Neural-network predictions.

Q: What does ML-r2SCAN+rVV10 give for glassy La21.3In15Ge3.1O60.6 (remark: a learned potential made the glass)?
A: The formation energy is -2.8 eV atom⁻¹.

Q: What does ML-r2SCAN+rVV10 give for glassy SbTeS (atomic ratio Sb:Te:S = 12:68:20) (remark: a learned potential made the glass)?
A: The formation energy is 0.1 eV atom⁻¹.

Task: estimate the ML-r²SCAN result for glassy MoWZrB (atomic ratio Mo:W:Zr:B = 31:15:9:45) (remark: a learned potential made the glass).
Answer: formation energy -0.1 eV atom⁻¹

Q: What does ML-r2SCAN+rVV10 give for amorphous Al63In23Sn8Hf6 oxide (remark: a learned potential made the glass)?
A: The formation energy is -2.8 eV atom⁻¹.

Q: What does ML-r2SCAN+rVV10 give for glassy B25.7Al7.8Si5.4O61.1 (remark: a learned potential made the glass)?
A: The formation energy is -2.7 eV atom⁻¹.

Q: What does ML-r2SCAN+rVV10 give for glassy Y14.4Al12.5Zr11O62.2 (remark: a learned potential made the glass)?
A: The formation energy is -3.6 eV atom⁻¹.

Task: estimate the ML-r2SCAN+rVV10 result for glassy Si27.1B9O56.2N7.7 (remark: a learned potential made the glass).
Answer: formation energy -2.6 eV atom⁻¹

Q: What does ML-r2SCAN+rVV10 give for glassy GeTeSe (atomic ratio Ge:Te:Se = 23:31:46) (remark: a learned potential made the glass)?
A: The formation energy is -0.1 eV atom⁻¹.

Task: estimate the ML-r2SCAN+rVV10 result for glassy In15.5Zn11.5Sn7.2Si5.6O60.2 (remark: a learned potential made the glass).
Answer: formation energy -1.9 eV atom⁻¹

Q: What does ML-r2SCAN+rVV10 give for glassy W18.3La5.2Y3.1Hf2O71.4 (remark: a learned potential made the glass)?
A: The formation energy is -2.7 eV atom⁻¹.

Q: What does ML-r2SCAN+rVV10 give for glassy Si22.7Te10.7O66.7 (remark: a learned potential made the glass)?
A: The formation energy is -2.3 eV atom⁻¹.

Q: What does ML-r2SCAN+rVV10 give for glassy GeSbSe (atomic ratio Ge:Sb:Se = 7:77:16) (remark: a learned potential made the glass)?
A: The formation energy is 0.1 eV atom⁻¹.

Task: estimate the ML-r2SCAN+rVV10 result for glassy CoAgGeS (atomic ratio Co:Ag:Ge:S = 15:12:42:31) (remark: a learned potential made the glass).
Answer: formation energy -0.1 eV atom⁻¹

Q: What does ML-r²SCAN give for melt-quenched amorphous FeNiB (atomic ratio Fe:Ni:B = 33:31:36) (remark: a learned potential made the glass)?
A: The formation energy is -0.1 eV atom⁻¹.

Q: What does ML-r2SCAN+rVV10 give for glassy Si20.9Al11.7Y7.6O37.7N22.1 (remark: a learned potential made the glass)?
A: The formation energy is -2.5 eV atom⁻¹.

Task: estimate the ML-r²SCAN result for amorphous Mo65Zr25B10 (remark: a learned potential made the glass).
Answer: formation energy 0.1 eV atom⁻¹

Q: What does ML-r2SCAN+rVV10 give for glassy Zn21Ga10In10Zr2.6O56.3 (remark: a learned potential made the glass)?
A: The formation energy is -1.9 eV atom⁻¹.

Task: estimate the ML-r2SCAN+rVV10 result for glassy Al21.3Ta10.6Pb4.8O63.3 (remark: a learned potential made the glass).
Answer: formation energy -3.0 eV atom⁻¹

Q: What does ML-r2SCAN+rVV10 give for amorphous Sn66In20Ti14 oxide (remark: a learned potential made the glass)?
A: The formation energy is -2.0 eV atom⁻¹.

Task: estimate the ML-r2SCAN+rVV10 result for glassy Si21.1Al10Ca5.9O63 (remark: a learned potential made the glass).
Answer: formation energy -3.1 eV atom⁻¹

Task: estimate the ML-r2SCAN+rVV10 result for glassy Ti25.3Zr8O66.7 (remark: a learned potential made the glass).
Answer: formation energy -3.4 eV atom⁻¹

Q: What does ML-r2SCAN+rVV10 give for amorphous Ta49La29Ti22 oxide (remark: a learned potential made the glass)?
A: The formation energy is -3.3 eV atom⁻¹.

Q: What does ML-r2SCAN+rVV10 give for amorphous Hf56Zr22Al16Ti6 oxide (remark: a learned potential made the glass)?
A: The formation energy is -3.6 eV atom⁻¹.

Q: What does ML-r2SCAN+rVV10 give for glassy Zr20.7Ti8.3Hf4.3O66.7 (remark: a learned potential made the glass)?
A: The formation energy is -3.6 eV atom⁻¹.